Output of a DFT surrogate for possibly hypothetical materials (not first-principles results).

## Mn2CoSnC [P4/mmm, No. 123], neutral Co vacancy, Co-rich
ML-r2SCAN results
formation energy E_f: 0.82 eV

## InGa31O48 [P1, No. 1], neutral O vacancy, O-rich
ML-r2SCAN results
formation energy E_f: 4.46 eV

## Ir4Al8B [I41/acd, No. 142], neutral Ir vacancy, Ir-rich
ML-r2SCAN results
formation energy E_f: 2.99 eV

## Sr2CdNb2O8 [R3, No. 146], neutral O vacancy, O-rich
ML-r2SCAN results
formation energy E_f: 5.06 eV

## SiCu2O2 [C2/c, No. 15], neutral O vacancy, O-rich
ML-r2SCAN results
formation energy E_f: 4.46 eV

## BaZn3Cd2Hg6Te12 [I-4, No. 82], neutral Zn vacancy, Zn-rich
ML-r2SCAN results
formation energy E_f: 2.06 eV

## Sc6WO12 [R-3, No. 148], neutral O vacancy, O-rich
ML-r2SCAN results
formation energy E_f: 6.04 eV

## K2NaGaAs2 [Ibam], neutral K vacancy, K-rich
ML-r2SCAN results
formation energy E_f: 1.95 eV

## Nb3Zn3N [Fd-3m], neutral N vacancy, N-rich
ML-r2SCAN results
formation energy E_f: 3.73 eV

## CdMgP2O7 [P21/c, No. 14], neutral P vacancy, P-rich
ML-r²SCAN+U results
formation energy E_f: 12.40 eV

## ZrNi2Pt [P4/mmm, No. 123], neutral Ni vacancy, Ni-rich
ML-r2SCAN results
formation energy E_f: 1.49 eV

## ScNb7N12 [Pm, No. 6], neutral N vacancy, N-rich
ML-r2SCAN results
formation energy E_f: 0.24 eV

## LiSr3Zn2Au3As6 [P31m, No. 157], neutral Zn vacancy, Zn-rich
ML-r2SCAN results
formation energy E_f: 1.35 eV

## IrAg2 [Fm-3m, No. 225], neutral Ag vacancy, Ag-rich
ML-r2SCAN results
formation energy E_f: 0.67 eV

## URhI [P-4m2, No. 115], neutral Rh vacancy, Rh-rich
ML-r²SCAN+rVV10 results
formation energy E_f: 1.59 eV

## Sn3P [I-4, No. 82], neutral Sn vacancy, Sn-rich
ML-r2SCAN results
formation energy E_f: 1.00 eV

## YHC [Cmcm, No. 63], neutral Y vacancy, Y-rich
ML-r²SCAN+rVV10 results
formation energy E_f: 5.03 eV

## Ba3Zn2As4 [C2/m, No. 12], neutral Zn vacancy, Zn-rich
ML-r²SCAN+rVV10 results
formation energy E_f: 1.28 eV

## Ru21Ge2B6 [Fm-3m], neutral Ru vacancy, Ru-rich
ML-r2SCAN results
formation energy E_f: 0.93 eV

## Ti4CGa2 [P-62m, No. 189], neutral C vacancy, C-rich
ML-r2SCAN results
formation energy E_f: 3.05 eV

## LaNiTiN [P4/nmm, No. 129], neutral Ni vacancy, Ni-rich
ML-r2SCAN results
formation energy E_f: 1.07 eV

## ZrSn3 [I4/mmm], neutral Sn vacancy, Sn-rich
ML-r2SCAN results
formation energy E_f: 0.46 eV

## CaNi4Ge2 [I4/mcm, No. 140], neutral Ni vacancy, Ni-rich
ML-r2SCAN results
formation energy E_f: 0.84 eV

## ZrW2N4 [Pnnm], neutral N vacancy, N-rich
ML-r2SCAN results
formation energy E_f: 3.10 eV